ML-r2SCAN+rVV10 predicts that I41/amd Sn(100) on Fm-3m CaO(100), fit 2 (remark: this method failed a lab check) has a separation work of 0.57 J m⁻².

ML-r2SCAN+rVV10 predicts that hexagonal PbI2(0001) [4H polytype] covered by orthorhombic YAlO3(100) (remark: this method failed a lab check) has a separation work of 0.33 J m⁻².